Estimated by a model fitted to DFT

1. 2H-MoS2, O-on-S substitution with an interstitial C atom as its nearest neighbour: surrogate HSE06 complex binding energy for total charge +1 0.86 eV
2. alpha-quartz GeO2 (P3121), S on the O sublattice and a single Ga atom replacing O on neighbouring sites: estimated HSE06 neutral complex dissociation energy 1.07 eV